# A fitted model's guesses for materials that may not exist (not simulated directly)

| Crystal | Symmetry | Functional | Estimated least direct gap [eV] |
|---|---|---|---|
| KAg4HgCl7 | No. 139 | ML-DFT-HSE06 | 2.12 |
| LaSc3O6 | No. 148 | ML-DFT-HSE06 | 5.62 |
| GaBO3 | No. 167 | ML-PBE0 | 7.26 |
| B2WN4 | No. 148 | ML-DFT-r2SCAN | 2.44 |
| ZnAgF7 | No. 156 | ML-DFT-HSE06 | 2.31 |
| Rb2LaF5 | No. 62 | ML-DFT-r2SCAN | 7.46 |
| Rb4As2S5 | Cm | ML-r2SCANh | 3.17 |
| Al4TeWO8 | No. 40 | ML-DFT-r2SCAN | 2.11 |
| CsAg2BiTe3 | P21/c | ML-DFT-r2SCAN | 0.90 |
| ThPb3O8 | No. 13 | ML-DFT-HSE06 | 2.03 |
| CrTe3(PO4)6 | No. 1 | ML-DFT-HSE06 | 2.13 |
| CaGe2Cl6 | No. 14 | ML-DFT-HSE06 | 4.75 |